ML-estimated thermal conductivity of SiTiPt2 is 4.6 W/m·K at RT.

ML-estimated thermal conductivity of Ca0.36Sr0.64F2 is 1.4 W/m·K at RT.

ML-estimated thermal conductivity of TiCdBi is 1.8 W/m·K at RT.

ML-estimated thermal conductivity of NaTe2Y is 1.8 W/m·K at RT.

ML-estimated thermal conductivity of In3.2Yb0.8Sn3O12 is 3.1 W/m·K at RT.

ML-estimated thermal conductivity of Fe2S3 (iron(III) sulfide) is 3.5 W/m·K at RT.

ML-estimated thermal conductivity of InScS3 is 2.0 W/m·K at RT.

ML-estimated thermal conductivity of LaGa2N3 is 5.5 W/m·K at RT.